Machine-learning estimates, not calculations

Within surrogate r²SCAN+rVV10, HfRu(100) on a Cu2HgGeS4(110) substrate (remark: this method failed a lab check: work of separation) is found to have a work of separation of 3.2 J/m².
Within surrogate r²SCAN+rVV10, Ta(110) on a Zr2Ni(211) substrate is found to have a work of separation of 4.2 J/m².
Within surrogate r²SCAN+rVV10, AlAs(110) on a Sr3As4(110) substrate is found to have a work of separation of 0.8 J/m².
Within surrogate r²SCAN+rVV10, I4/mmm Gd2BiO2(001) on Ibam SiS2(110) (remark: this method failed a lab check: work of separation) is found to have a work of separation of 1.2 J/m².
Within surrogate r²SCAN+rVV10, bcc W(100) on a Pb(111) substrate is found to have a work of separation of 2.8 J/m².
TiAlN2(001) [rock salt (100)] on a SrCO3(100) substrate was studied in surrogate r²SCAN+rVV10 (remark: this method failed a lab check: work of separation), where its work of separation equals 1.1 J/m².
Pm-3m SmRh(110) on Pm-3m TmAu(110) was studied in surrogate r²SCAN+rVV10, where its work of separation equals 2.8 J/m².
the Co(0001)/TiSi2(010) (C49 type) interface was studied in surrogate r²SCAN+rVV10 (remark: this method has passed no lab check, and failed one on pairs that react), where its work of separation equals 4.1 J/m².
Within surrogate r²SCAN+rVV10, Fm-3m HoAs(100) on R-3m Ca2AsI(10-14) (remark: this method failed a lab check: work of separation) is found to have a work of separation of 0.6 J/m².
Within surrogate r²SCAN+rVV10, Nb3Se4(10-10) on a GaAs(110) substrate (remark: this method failed a lab check: work of separation) is found to have a work of separation of 1 J/m².
I4/mmm In(101) on P63/mmc Tc(10-11) was studied in surrogate r²SCAN+rVV10, where its work of separation equals 3 J/m².
Tb(0001) on a Zr3Te(101) substrate was studied in surrogate r²SCAN+rVV10, where its work of separation equals 2.3 J/m².
Within surrogate r²SCAN+rVV10, Pd3Sn(100) on a FePt(101) substrate is found to have a work of separation of 3.5 J/m².
LaSn3(110) on an In(101) substrate was studied in surrogate r²SCAN+rVV10, where its work of separation equals 1.1 J/m².
Within surrogate r²SCAN+rVV10, Au(100) on a Ca4Sb2O(001) substrate (remark: this method failed a lab check: work of separation) is found to have a work of separation of 1.5 J/m².
Within surrogate r²SCAN+rVV10, P63/mmc Ti2AlN(0001) on Pm-3n Nb3Te(110) is found to have a work of separation of 4.1 J/m².
the Na(110)/spinel-structured MgAl2O4(001) interface was studied in surrogate r²SCAN+rVV10 (remark: this method failed a lab check: a work of adhesion's change between two substrates), where its work of separation equals 0.4 J/m².
Within surrogate r²SCAN+rVV10, Fm-3m Rh2P(111) on I4/mmm In(110) is found to have a work of separation of 2.2 J/m².
TiSe2(0001) on a TaAs(001) substrate was studied in surrogate r²SCAN+rVV10, where its work of separation equals 2 J/m².
MnSb(10-10) on a NaCl(100) substrate was studied in surrogate r²SCAN+rVV10 (remark: this method failed a lab check: work of separation), where its work of separation equals 0.2 J/m².
Within surrogate r²SCAN+rVV10, P-6m2 MoC(10-10) on Cmcm Sr3Sn2O7(100) (remark: this method failed a lab check: work of separation) is found to have a work of separation of 0.7 J/m².
Within surrogate r²SCAN+rVV10, Pd(100) on an YCo5(10-10) substrate is found to have a work of separation of 3.9 J/m².
the Ca(001)/anti-rutile-structured Ti2N(110) interface was studied in surrogate r²SCAN+rVV10 (remark: this method has passed no lab check, and failed one on pairs that react), where its work of separation equals 1.8 J/m².
the Pb(111)/antifluorite-structured Li2O(111) interface was studied in surrogate r²SCAN+rVV10 (remark: this method failed a lab check: a work of adhesion's change between two substrates), where its work of separation equals 0.4 J/m².